Machine-learning estimates, not calculations

Task: estimate the estimated r2SCAN+rVV10 result for a film of P6/mmm TaB$_{2}$ (10$\bar{1}$1) on P6$_{3}$/mmc WS$_{2}$ (0001) (remark: this method failed a lab check: work of separation).
Answer: work of separation per unit area 0.39 J m⁻²

Q: What does estimated r2SCAN+rVV10 give for F-43m SiC(100) on F-43m ScNiBi(100)?
A: The work of separation per unit area is 3.64 J m⁻².

Task: estimate the estimated r2SCAN+rVV10 result for Cu(001) on O-ended PtCoO2(01−11) (delafossite structure) (remark: this method has passed no lab check, and failed one on pairs that react).
Answer: interface separation energy 2.25 J m⁻²

Task: estimate the estimated r2SCAN+rVV10 result for a film of Pm$\bar{3}$m MgAg (111) on R$\bar{3}$m RbSmO$_{2}$ (0001) (remark: this method failed a lab check: work of separation).
Answer: work of separation per unit area 0.36 J m⁻²

Q: What does estimated r2SCAN+rVV10 give for a film of P4/mcc NbTe$_{4}$ (110) on Fd$\bar{3}$m ScNi$_{2}$ (110)?
A: The work of separation per unit area is 2.62 J m⁻².

Task: estimate the estimated r2SCAN+rVV10 result for a film of Cmcm LaRh (010) on Fm$\bar{3}$m NdSb (100).
Answer: work of separation per unit area 1.16 J m⁻²

Q: What does estimated r2SCAN+rVV10 give for a film of Pm$\bar{3}$m ScRh$_{3}$ (110) on Pm$\bar{3}$m HoMg (100)?
A: The work of separation per unit area is 4.34 J m⁻².

Q: What does estimated r2SCAN+rVV10 give for a film of Fm$\bar{3}$m Co (100) on Fm$\bar{3}$m HfB$_{12}$ (111)?
A: The work of separation per unit area is 5.41 J m⁻².

Task: estimate the estimated r2SCAN+rVV10 result for a film of Fm$\bar{3}$m NiSi$_{2}$ (111) on C2/m Pt$_{3}$Si (11$\bar{1}$).
Answer: work of separation per unit area 3.12 J m⁻²

Task: estimate the estimated r2SCAN+rVV10 result for Ta(110) on Si-ended La2SiO5(010) (X1 oxyorthosilicate structure) (remark: this method failed a lab check: a work of adhesion's change between two substrates).
Answer: interface separation energy 1.38 J m⁻²

Q: What does estimated r2SCAN+rVV10 give for Pnma LaYO3(100) on P42/mnm RuIn3(101)?
A: The work of separation per unit area is 1.06 J m⁻².

Q: What does estimated r2SCAN+rVV10 give for a film of Pnnm CaCl$_{2}$ (110) on P6$_{3}$/m LaBr$_{3}$ (10$\bar{1}$0)?
A: The work of separation per unit area is 0.32 J m⁻².

Task: estimate the estimated r2SCAN+rVV10 result for a film of Pm$\bar{3}$m Ni$_{3}$Si (110) on R$\bar{3}$ Ba$_{2}$BiSbO$_{6}$ (11$\bar{2}$0) (remark: this method failed a lab check: work of separation).
Answer: work of separation per unit area 2.07 J m⁻²

Task: estimate the estimated r2SCAN+rVV10 result for P4/nmm ZrS(001) on Pm-3m MgAg(110).
Answer: work of separation per unit area 0.83 J m⁻²

Task: estimate the estimated r2SCAN+rVV10 result for Pm-3m ScAl3(100) on P4/mbm V3B2(201).
Answer: work of separation per unit area 3.72 J m⁻²

Task: estimate the estimated r2SCAN+rVV10 result for Amm2 BaTiO3(100) on Fd-3m ZnCr2O4(100).
Answer: work of separation per unit area 2.08 J m⁻²

Task: estimate the estimated r2SCAN+rVV10 result for a film of I4/mmm In (101) on C2/m NbAs$_{2}$ (10$\bar{1}$).
Answer: work of separation per unit area 1.25 J m⁻²

Task: estimate the estimated r2SCAN+rVV10 result for a film of Fm$\bar{3}$m HgPo (100) on P4/nmm BiOI (001) (remark: this method failed a lab check: work of separation).
Answer: work of separation per unit area 0.22 J m⁻²

Task: estimate the estimated r2SCAN+rVV10 result for a film of Fm$\bar{3}$m PtIn$_{2}$ (111) on I4/mmm La$_{2}$O$_{2}$Te (103) (remark: this method failed a lab check: work of separation).
Answer: work of separation per unit area 0.86 J m⁻²

Task: estimate the estimated r2SCAN+rVV10 result for a film of Pm$\bar{3}$m ThRh$_{3}$ (100) on Pm$\bar{3}$m HoMg (100).
Answer: work of separation per unit area 4.21 J m⁻²

Task: estimate the estimated r2SCAN+rVV10 result for AgMg(110) on SnO(001) (litharge structure) (remark: this method failed a lab check: a work of adhesion's change between two substrates).
Answer: interface separation energy 0.49 J m⁻²

Q: What does estimated r2SCAN+rVV10 give for the Ni$_{2}$Si (100)–Tl (0001) interface (remark: this method has passed no lab check, and failed one on pairs that react)?
A: The interface separation energy is 1.73 J m⁻².

Q: What does estimated r2SCAN+rVV10 give for Li(110) on Ta-ended TaN(0001) (ε-TaN structure) (remark: this method has passed no lab check, and failed one on pairs that react)?
A: The interface separation energy is 2.91 J m⁻².

Task: estimate the estimated r2SCAN+rVV10 result for a film of I4/mcm Hf$_{2}$Si (001) on P2$_{1}$3 RuSi (100) (remark: this method failed a lab check: work of separation).
Answer: work of separation per unit area 5 J m⁻²

Q: What does estimated r2SCAN+rVV10 give for Pm-3m Ti3AlN(110) on Fm-3m Ag(100)?
A: The work of separation per unit area is 3.14 J m⁻².

Q: What does estimated r2SCAN+rVV10 give for Cmce KO(110) on P-4m2 CdZnTe2(001) [zincblende (100)]?
A: The work of separation per unit area is 0.65 J m⁻².

Task: estimate the estimated r2SCAN+rVV10 result for a film of P$\bar{4}$m2 AlInAs$_{2}$ (100) [zincblende (110)] on F$\bar{4}$3m TiPtGe (100).
Answer: work of separation per unit area 1.75 J m⁻²

Q: What does estimated r2SCAN+rVV10 give for a film of Pm$\bar{3}$m HfIr$_{3}$ (111) on P6$_{3}$/mmc Re (0001)?
A: The work of separation per unit area is 6.37 J m⁻².

Q: What does estimated r2SCAN+rVV10 give for R-3m HgIn(10-14) on Ima2 Sr2In2O5(100) (remark: this method failed a lab check: work of separation)?
A: The work of separation per unit area is 1.95 J m⁻².

Q: What does estimated r2SCAN+rVV10 give for a film of Im$\bar{3}$m Na (111) on Pm$\bar{3}$m ThRh$_{3}$ (111)?
A: The work of separation per unit area is 1.5 J m⁻².

Q: What does estimated r2SCAN+rVV10 give for Pa-3 PdAs2(111) on R-3m TlBiS2(0001) (remark: this method failed a lab check: work of separation)?
A: The work of separation per unit area is 0.59 J m⁻².

Task: estimate the estimated r2SCAN+rVV10 result for Fd-3m LiGa(100) on P4/mmm TaRu(110).
Answer: work of separation per unit area 3.04 J m⁻²